formula, space group, method, bulk modulus B [GPa]
InY4B3, Pmm2, ML-r2SCAN meta-GGA, 75
CdCu3Ge8HBr3, F222, ML-r2SCAN meta-GGA, 40
InPd5Hg4, P4/mmm, ML-r2SCAN meta-GGA, 127
Ti5Mo4Ga, P4/mmm, ML-r2SCAN meta-GGA, 169
Hf4C2CuS, P-6m2, ML-r2SCAN meta-GGA, 162
Cu4Ga5Mg4Ca4Ba2, Pmmm, ML-r2SCAN meta-GGA, 41
GaAlTaC, P63mc, ML-r2SCAN meta-GGA, 151
CrFeMn2O6, P1, ML-r2SCAN+U, 199
Pt3NiZr2, Cmmm, ML-r2SCAN meta-GGA, 203
Zr2N, I41/amd, ML-r2SCAN meta-GGA, 171
Pt3ScSn2, Cmmm, ML-r2SCAN meta-GGA, 137
Ca5Y2La, I4/mmm, ML-r2SCAN meta-GGA, 23
MnMo3Ta4, P4/mmm, ML-r2SCAN meta-GGA, 238
YSrPS, R3m, ML-r2SCAN+rVV10, 69
W2LuDyBr2O8, P321, ML-r2SCAN meta-GGA, 47
Ca4MgTe5, R-3m, ML-r2SCAN+rVV10, 44
Zn5AuCa6, Cmmm, ML-r2SCAN meta-GGA, 40
Sn3Al2, P63/mmc, ML-r2SCAN meta-GGA, 55
Ni3Y2Sb, R-3m, ML-r2SCAN meta-GGA, 115
ZnRhY2, R-3m, ML-r2SCAN+rVV10, 84
RuCoZr4, R-3m, ML-r2SCAN meta-GGA, 122
Fe4BrClF6, P-3, ML-r2SCAN meta-GGA, 43
Ti3Zn2O8, C2/m, ML-r2SCAN meta-GGA, 146
Mn3Se4, R-3m, ML-r2SCAN+rVV10, 43
Ga3Ca4Si, Pmm2, ML-r2SCAN meta-GGA, 43
YCu2Al5, P21, ML-r2SCAN meta-GGA, 100
Sr2PtO3, Immm, ML-r2SCAN meta-GGA, 113
(NO)F·3HF, Cc, ML-r2SCAN+rVV10, 16
W2CaLi2O7, Imm2, ML-r2SCAN meta-GGA, 131
Al8Au4Ca, I4/mmm, ML-r2SCAN meta-GGA, 109
Cr5CsTe4Se4, Immm, ML-r2SCAN+rVV10, 42
Hf3Ir2Ga4, C2/m, ML-r2SCAN meta-GGA, 159